Output of a DFT surrogate for real and hypothetical materials (not simulated directly):

We ran ML-r2SCAN+rVV10 on amorphous Si63Mg31Ni6 oxide (remark: a learned potential made the glass) and found that its formation energy E_f is -2.93 eV/atom.
We ran ML-r2SCAN+rVV10 on amorphous Te23Ge7Se70 (remark: a learned potential made the glass) and found that its formation energy E_f is 0.03 eV/atom.
We ran ML-r2SCAN+rVV10 on amorphous Si70B20Ti10 oxide (remark: a learned potential made the glass) and found that its formation energy E_f is -2.92 eV/atom.
When glassy silicon aluminum yttrium oxynitride (Al/(Si+Al+Y) = 0.31, Y/(Si+Al+Y) = 0.03, N/(N+O) = 0.45) is calculated with ML-r2SCAN+rVV10 (remark: a learned potential made the glass), the formation energy E_f is -2.14 eV/atom.
When amorphous Co69Hf15Y13Ti3 oxide is calculated with ML-r2SCAN+rVV10 (remark: a learned potential made the glass), the formation energy E_f is -2.44 eV/atom.
When glassy B0.76W0.24O1.86 is calculated with ML-r2SCAN+rVV10 (remark: a learned potential made the glass), the formation energy E_f is -2.38 eV/atom.
We ran ML-r2SCAN+rVV10 on glassy Ag0.07Te0.14Se0.69S0.1 (remark: a learned potential made the glass) and found that its formation energy E_f is 0.10 eV/atom.
When glassy Pb0.28Te0.72 is calculated with ML-r2SCAN+rVV10 (remark: a learned potential made the glass), the formation energy E_f is -0.09 eV/atom.
We ran ML-r2SCAN meta-GGA on a-W0.5Ir0.36Pt0.14 (remark: a learned potential made the glass) and found that its formation energy E_f is 0.05 eV/atom.
When glassy silicon-nitrogen (70 at.% Si and 30 at.% N, 2.841 g/cm3) is calculated with ML-r2SCAN+rVV10 (remark: a learned potential made the glass), the formation energy E_f is -0.36 eV/atom.
When a-Co0.67Hf0.25W0.08 is calculated with ML-r2SCAN meta-GGA (remark: a learned potential made the glass), the formation energy E_f is -0.01 eV/atom.
We ran ML-r2SCAN meta-GGA on amorphous Fe53B40Nb7 (remark: a learned potential made the glass) and found that its formation energy E_f is -0.07 eV/atom.